- amorphous Ge₀.₇₉As₀.₂₁: ML-r2SCAN+D3 (remark: a learned potential made the glass) per-atom formation energy -0.09 eV atom⁻¹
- phosphorene monolayer/CuZn(110) interface: ML-r2SCAN+rVV10 unrelaxed W_sep 1.00 J m-2
- fcc Au(100) deposited on cubic Y₂O₃(110): ML-r2SCAN+rVV10 (remark: this method failed a lab check) interfacial work of separation 1.02 J m-2
- BaNiO₂ (space group P3₁21, No. 152), Mn atom occupying a Ni lattice site (MnNi): ML-DFT-HSE06 (remark: further charges may be stable) (+1/0) donor level above the valence band 1.39 eV
- In0.25Ga0.75As0.6875Sb0.3125/In0.6875Al0.3125P on InP(110): ML-HSE06 + SOC (remark: this method failed a lab check) Ev(first layer) - Ev(second layer) 0.84 eV
- CuAuAl₂S₄ (1 0 3) (space group I4̄2m, No. 121): ML-RPBE RPBE Ead(CO) -0.60 eV
- Cmc21 Si2N2O(110) on Cmcm CaPtO3(001): ML-r2SCAN+rVV10 with HSE06 band edges Ev(film) - Ev(substrate) 0.00 eV
- Cu3SSe4 (space group I-42m), Cu migration by the vacancy mechanism, path: the easiest: ML-r2SCAN on a learned potential's paths migration barrier 0.68 eV
- α-In₂Se₃ monolayer (octahedral In down)/AuAl₂(111) interface: ML-r2SCAN+rVV10 unrelaxed W_sep 1.39 J m-2
- PtSe₂ monolayer/VTe₂ interface: ML-r2SCAN+rVV10 with HSE06 band edges (remark: this method failed a lab check) n-type Schottky barrier height 0.81 eV
- Li₄Sn₃O₈ (space group P4₁32, No. 213), As atom occupying a Li lattice site (AsLi), in the growth environment that most promotes this defect: ML-r2SCAN with HSE06 band edges (remark: further charges may be stable) ΔHf (EF = E_VBM + Eg/2) 0.43 eV
- tetragonal BaWO₄(101)/rhombohedral Ga₂O₃(011̄2) heterostructure: ML-r2SCAN+rVV10 with HSE06 band edges Ev(film) - Ev(substrate) -0.64 eV
- S₅In₄ (1 2 0) (space group Pnma, No. 62): ML-DFT-r2SCAN E_surf 0.34 J m-2
- SnGeO₄ (space group I4₁md, No. 109), Sb atom occupying a Sn lattice site (SbSn): ML-r2SCAN with HSE06 band edges (remark: further charges may be stable) (+1/0) donor level above the valence band 3.04 eV
- amorphous Sn₀.₀₄Sb₀.₅₆Te₀.₂₃Se₀.₁₇: ML-DFT-r2SCAN (remark: a learned potential made the glass) static dielectric constant ε0 41.8
- W (space group Pm-3n), dilute Rh solute: ML-DFT-r2SCAN solution energy E_sol (elemental solute reference) -0.01 eV